At the ML-r2SCAN level, a-Sb₀.₃₉P₀.₃Si₀.₁₉Te₀.₁₂ (remark: a learned potential made the glass) shows a low-frequency dielectric constant of 26.
According to ML-r2SCAN+rVV10 with HSE06 band edges, the BaMg₂P₂ (0001) (P3̄m1)/Ge (111) (Fd3̄m) heterojunction has a valence band discontinuity ΔE_v (positive if higher in BaMg₂P₂) of -1.1 eV.
At the ML-HSE06 level, AgMgGaF₆ (space group P3̄1c) shows an estimated E_gap of 4.6 eV.
According to ML-r2SCAN, Gd₆MnO₁₂(21̄1̄6) (space group R3̄) has an electron work function of 5.4 eV.
At the ML-PBE0 level, Ra₂LuPaO₆ (space group Fm3̄m) shows a high-frequency dielectric constant ε_∞ of 3.9.
According to ML-r2SCAN+rVV10, CaSiN₂ (calcium silicon nitride) (space group P6₃/mmc) has an estimated E_gap of 2.5 eV.
According to ML-r2SCAN, Zr₃TiSi₂As₂(112̄3) (space group P3̄c1) has an electron work function of 4.1 eV.
According to ML-r2SCAN, Mg3Sc3ZnCo5 (space group P-43n) has a plasma frequency ω_p of 2.1 eV.
According to ML-r2SCAN+rVV10 with HSE06 band edges, a film of PtCoO₂ (0001) (R3̄m) on ZnS (110) (F4̄3m) (remark: this method failed a lab check) has an electron Schottky barrier of 1.3 eV.
At the ML-r2SCAN level, Bi as a dilute alloying solute in Cu (copper) (space group Fm3̄m) shows a solution energy relative to the elemental solute of 1.9 eV.
At the ML-r2SCAN+rVV10 level, RhCrSb₄ (space group P2/m) shows an estimated E_gap of 0.0 eV.
According to an ML model of a dielectric-dependent hybrid + spin-orbit coupling, the β-Al₁.₅In₀.₅O₃/β-Al₁.₅Ga₀.₅O₃ interface, (001) orientation, at the in-plane lattice constant of β-In₀.₂₅Ga₁.₇₅O₃ (remark: this method failed a lab check) has a conduction band discontinuity ΔE_c (positive if higher in β-Al₁.₅Ga₀.₅O₃) of 0.3 eV.
At the ML-HSE06 level, V₅RuWS₁₀ (space group P4/mmm) shows an estimated E_gap of 0.0 eV.
According to ML-r2SCAN, RuTi on amorphous ZrO2 (remark: a learned potential made the glass; this method failed a lab check) has a WF_eff of 3.9 eV.
According to ML-r2SCAN+rVV10, single-layer PdSe₂ in contact with Cd (0001) has an unrelaxed work of separation W_sep of 0.5 J m⁻².
According to ML-r2SCAN, CrHfS₃(010) (space group Pnma) (from the bulk band edges) has an E_vac − E_VBM of 5.3 eV.